## LaScPd in I4/mmm, No. 139
ML-r2SCAN meta-GGA results
vibrational free energy (600 K): -221 meV/atom

## Sc6Ta2Bi18O41 in P-1
ML-r2SCAN meta-GGA results
density: 8.44 g/cm³

## B13N11 in C2/m, No. 12
ML-r2SCAN shifted to the HSE06 gap+SOC results
onset of direct absorption at 1 per μm: 2.16 eV

## Sr2ZnCu7Ni5Au in P3m1, No. 156
ML-r2SCAN meta-GGA results
interband ε2 (3 eV): 9.7

## cubic BaMoO3(111)/hexagonal CaIn2P2(0001) junction
ML-r2SCAN+rVV10 results
interface dipole: -0.41 eV

## MgAg2In in P4/mmm
ML-r2SCAN meta-GGA results
interband ε2 (1 eV): 23.0

## BaMg2In3 in Cmcm, No. 63
ML-r2SCAN meta-GGA results
interband ε2 (5 eV): 2.84

## Ba3Ti2O7 in I4/mmm, No. 139, evaluated at temperature T = 300 K
ML-r2SCAN meta-GGA results
tunnelling percent of conductivity: 13.6

## Li2PbGeSe2S2 in C2, No. 5
ML-r2SCAN+SOC results
r2SCAN gap with the coupling: 1.58 eV

## Cs2HgSe2 in Ibam
ML-r2SCAN+rVV10 shifted to the HSE06 gap results
Abbe number: 8.8

## Na7Au9S8 in C2, No. 5
ML-r2SCAN meta-GGA results
vibrational free energy (200 K): -6.2 meV/atom

## TiB2O5 in Cmmm, No. 65, evaluated at temperature T = 300 K
ML-r2SCAN meta-GGA results
isochoric heat capacity: 2.59 MJ/(m³ K)